# Machine-learning estimates for materials that may not exist

Calculations on amorphous SiO2/HfO2 with an oxide layer of 75% Ga and 25% Ac with ML-r²SCAN (remark: a learned potential made the glass; this method failed a lab check; the HfO2 is largely crystalline) yield a ΔV_T of -0.16 V. Calculations on (Ba,In)O_x-inserted amorphous SiO2/HfO2 (inserted cations: 75% Ba, 25% In) with ML-r²SCAN (remark: a learned potential made the glass; this method failed a lab check; the HfO2 is largely crystalline) yield a ΔV_T of -1.15 V. With ML-r²SCAN, we obtain for an amorphous SiO2–HfO2 dielectric stack whose La–Nb–O interlayer contains 10.9×10¹⁴ cations per square centimetre (50% La and 50% Nb) (remark: a learned potential made the glass; this method failed a lab check; the HfO2 is largely crystalline) a ΔV_T of -0.37 V. With ML-r²SCAN, we obtain for amorphous SiO2/HfO2 with an oxide layer of Pa, at 3.6×10¹⁴ cations/cm² (remark: a learned potential made the glass; this method failed a lab check; the HfO2 is largely crystalline) a ΔV_T of -0.21 V.